Neural-network predictions for possibly hypothetical materials.

With ML-r²SCAN, we obtain for a-Zr0.5Si0.5O1.45N0.36 (remark: a learned potential made the glass) an ε(0) of 13.3.
With ML-r²SCAN, we obtain for RhHf7(P2O7)8 (P1, No. 1) an enthalpy of formation of -2.74 eV atom⁻¹.